Estimates, from a fitted model

Each compound, then its ML-estimated polycrystalline bulk modulus [gigapascals]
BaSr$_{3}$Zr$_{4}$O$_{12}$ | 152
NdB$_{5.7}$Ga$_{0.3}$ | 169
Tb$_{2}$B$_{10}$Rh | 195
LuBr$_{3}$ | 17.7
CsGaF$_{6}$ | 17.9
LaMn$_{0.92}$Ga$_{0.08}$S$_{3}$ | 72
MgZn2Sb2 | 48.4
Ba$_{0.8}$Sr$_{0.2}$F$_{2}$ | 60